Machine-learning estimates, not calculations

We ran ML-predicted r²SCAN+rVV10 on Pnnm InS(100) on top of Pnma GeSe(100) and found that its work of separation is 0.21 J/m². When Pnna GeAsSe(001) on Fm-3m Ar(100) is calculated with ML-predicted r²SCAN+rVV10, the work of separation is 0.16 J/m². We ran ML-predicted r²SCAN+rVV10 on R32 Ni3S2(21-31) on top of Pnma MoO3(100) (remark: this method failed a lab check: work of separation) and found that its work of separation is 0.25 J/m². When Pm-3m NbIr3(100) on R-3 CaSnO3(0001) is calculated with ML-predicted r²SCAN+rVV10 (remark: this method failed a lab check: work of separation), the work of separation is 1.18 J/m². We ran ML-predicted r²SCAN+rVV10 on P-42_1c Pd4Se(100) on top of Cmc2_1 Bi2GeO5(100) (remark: this method failed a lab check: work of separation) and found that its work of separation is 1.62 J/m². We ran ML-predicted r²SCAN+rVV10 on P4/mmm CoPt(101) on top of Fm-3m BaS(100) (remark: this method failed a lab check: work of separation) and found that its work of separation is 1.04 J/m². When Cmcm YGe3(010) on top of Pm-3m Ni3Si(100) is calculated with ML-predicted r²SCAN+rVV10, the work of separation is 4.39 J/m². When R-3m B(01-12) on Cmc21 Si2N2O(110) is calculated with ML-predicted r²SCAN+rVV10, the work of separation is 3.29 J/m². When Aem2 Bi2TeO5(100) on top of I4/mmm Sr3Ti2O7(001) is calculated with ML-predicted r²SCAN+rVV10, the work of separation is 0.96 J/m². We ran ML-predicted r²SCAN+rVV10 on the Al(001)/Hf-ended SrHfO3(101) (orthorhombic perovskite type) interface (remark: this method failed a lab check: a work of adhesion's change between two substrates) and found that its work of separation is 1.48 J/m². We ran ML-predicted r²SCAN+rVV10 on R-3m Ti5Al2C3(0001) on top of Pnma ZrPtGe(001) and found that its work of separation is 4.43 J/m². When Cmce Ga(100) on top of Fm-3m Cu(110) is calculated with ML-predicted r²SCAN+rVV10, the work of separation is 2.55 J/m². We ran ML-predicted r²SCAN+rVV10 on I4_1/amd ScVO4(100) on top of P-3m1 Pr2O3(01-11) and found that its work of separation is 1.34 J/m². We ran ML-predicted r²SCAN+rVV10 on Pnma TiB(001) on top of Fm-3m VN(100) and found that its work of separation is 4.38 J/m². When Fm-3m Ir(111) on top of P6/mmm YCu5(10-10) is calculated with ML-predicted r²SCAN+rVV10, the work of separation is 4.25 J/m². We ran ML-predicted r²SCAN+rVV10 on Pm-3m TbHg(110) on I4/mmm Cs2HgO2(110) (remark: this method failed a lab check: work of separation) and found that its work of separation is 1.55 J/m².